| Compound | Symmetry | Case | Theory | Result |
|---|---|---|---|---|
| TaPt₂ | P-62m | (11-21) surface plane | ML-RPBE | ΔE_H (RPBE) -0.36 eV |
| AlRh | Pm-3m | (110) surface plane | an ML model of the study of adsorption in HSE06+D4 (starting from r²SCAN+rVV10's structures) | oxygen adsorption energy E_ads at the HSE06-D4 level -0.21 eV |
| Pd3Ge | Pmmn | (001) surface | an ML model of the study of adsorption in HSE06 (starting from r²SCAN's structures) | HSE06 adsorption energy of CO -1.39 eV |
| YHfGa3 | Cmcm | (001) surface | an ML model of the study of adsorption in HSE06+D4 (starting from r²SCAN's structures) | sulfur adsorption energy E_ads at the HSE06-D4 level -2.85 eV |
| MoY₂O₆ | P321 | (10-10) surface plane | an ML model of the study of adsorption in HSE06 (starting from r²SCAN's structures) | HSE06 ΔE_ads(H) -1.27 eV |
| InPt₃ | I4/mmm | (112) surface plane | ML-RPBE | ΔE_H (RPBE) -0.46 eV |
| Ga₂CdSe₂ | Pmn2₁ | (010) surface plane | ML-r2SCAN | oxygen adsorption energy calculated with the r²SCAN functional 1.02 eV |
| GaCa₆As | Pm-3 | (100) surface plane | an ML model of the study of adsorption in HSE06 (starting from r²SCAN's structures) | HSE06 ΔE_ads(H) -0.91 eV |
| SnAl₂MgN₄ | Pc | (010) surface plane | an ML model of the study of adsorption in HSE06 (starting from r²SCAN+rVV10's structures) | HSE06 ΔE_ads(S) -0.60 eV |
| GaCr₆ScGe₅ | P-6m2 | (11-20) surface plane | an ML model of the study of adsorption in HSE06 (starting from r²SCAN's structures) | HSE06 ΔE_ads(O) -1.45 eV |
| YAg2P2 | P-3m1 | (10-11) surface | ML-r2SCAN | adsorption energy of NH₃ calculated with the r²SCAN functional -0.84 eV |
| Cu2HgSnTe4 | I-42m | (001) surface | an ML model of the study of adsorption in HSE06+D4 (starting from r²SCAN's structures) | sulfur adsorption energy E_ads at the HSE06-D4 level 0.86 eV |
| Y₃O | R32 | (11-26) surface plane | an ML model of the study of adsorption in HSE06+D4 (starting from r²SCAN+rVV10's structures) | sulfur adsorption energy E_ads at the HSE06-D4 level -3.88 eV |
| CrMn5Be2 | P4/mmm | (112) surface | ML-r2SCAN | hydrogen adsorption energy calculated with the r²SCAN functional -0.79 eV |
| Gd₉La₇Si₈O₄₀ | P1 | (10-1) surface plane | an ML model of the study of adsorption in HSE06+D4 (starting from r²SCAN's structures) | adsorption energy E_ads of CO calculated using HSE06 with the D4 dispersion correction -0.60 eV |
| IrNiV₄Al₁₀Nb₄ | R3 | (11-20) surface plane | ML-r2SCAN | adsorption energy of H₂O calculated with the r²SCAN functional -0.91 eV |